Approximate values from a learned model for materials that may not exist:

| formula | symmetry | case | functional | energy of formation [eV] |
|---|---|---|---|---|
| Mg4B6O12Te | No. 217 | V_O (q = 0), at the O-rich extreme | ML-DFT-r2SCAN | 6.6 |
| NiSc2HfO6 | No. 73 | V_O (q = 0), at the O-rich extreme | ML-r2SCAN+U | 6.3 |
| NiCoMnS3 | P21/m | neutral S vacancy, S-rich | ML-r2SCAN+rVV10 | 2.6 |
| RbInO2 | Pna21 | neutral Rb vacancy, Rb-rich | ML-DFT-r2SCAN | 4.2 |
| CsLaW2O8 | No. 15 | V_O (q = 0), at the O-rich extreme | ML-DFT-r2SCAN | 5.3 |
| Na2LaNdTe4 | No. 8 | V_La (q = 0), at the La-rich extreme | ML-DFT-r2SCAN | 7.2 |
| Ag2CoSiTeS3 | No. 8 | V_Co (q = 0), at the Co-rich extreme | ML-DFT-r2SCAN | 1.3 |
| In2Ti6N7 | No. 194 | V_Ti (q = 0), at the Ti-rich extreme | ML-DFT-r2SCAN | 3.4 |
| YLaPd | No. 16 | V_Pd (q = 0), at the Pd-rich extreme | ML-DFT-r2SCAN | 2.4 |
| InOsSi | No. 38 | V_Os (q = 0), at the Os-rich extreme | ML-DFT-r2SCAN | 1.5 |
| ZrSO5 | No. 15 | V_O (q = 0), at the O-rich extreme | ML-DFT-r2SCAN | 2.7 |
| Li2NiO3 | No. 70 | V_Ni (q = 0), at the Ni-rich extreme | ML-r2SCAN+U | 7.0 |